Machine-learning estimates, not calculations

Formula  Method  Remark  Result
P63/mmc CaIn2P2(0001) with a P-3m1 CaCd2Sb2(0001) overlayer  estimated r2SCAN+rVV10  -  work of interfacial separation 1.29 J/m^2
R-3m Ba3P2O8(0001) with a Fm-3m LaSb(100) overlayer  estimated r2SCAN+rVV10  this method failed a lab check: work of separation  work of interfacial separation 0.39 J/m^2
Ibam SiSe2(100) with a R-3m LiCoO2(0001) overlayer  estimated r2SCAN+rVV10  -  work of interfacial separation 0.24 J/m^2
Fm-3m ThO2(110) on P-43m Cu3TaSe4(110)  estimated r2SCAN+rVV10  -  work of interfacial separation 0.89 J/m^2
R-3m Ba3V2O8(0001) with a P63/mmc NiSb(0001) overlayer  estimated r2SCAN+rVV10  this method failed a lab check: work of separation  work of interfacial separation 0.99 J/m^2
Pm-3m TbHg(100) on I41/a SrMoO4(001)  estimated r2SCAN+rVV10  this method failed a lab check: work of separation  work of interfacial separation 1.77 J/m^2
I4/mcm TiSb2(101) with a Pm-3m TbMg(110) overlayer  estimated r2SCAN+rVV10  -  work of interfacial separation 2.11 J/m^2
Sb(0001) on an IrO2(110) substrate  estimated r2SCAN+rVV10  this method has passed no lab check, and failed one on pairs that react  work of separation (WoS) 1.23 J/m^2
Pna21 ZnSiN2(010) with a P-1 HfZrO4(001) [baddeleyite (001)] overlayer  estimated r2SCAN+rVV10  -  work of interfacial separation 3.21 J/m^2
Fm-3m SnTe(110) on F-43m TbNiSb(110)  estimated r2SCAN+rVV10  -  work of interfacial separation 1.5 J/m^2
Fm-3m ErAs(100) on Pnma SrSnO3(101)  estimated r2SCAN+rVV10  this method failed a lab check: work of separation  work of interfacial separation 2.18 J/m^2
Cu(001) on LaScO3(001) (orthorhombic perovskite structure)  estimated r2SCAN+rVV10  this method failed a lab check: a work of adhesion's change between two substrates  work of separation (WoS) 1.25 J/m^2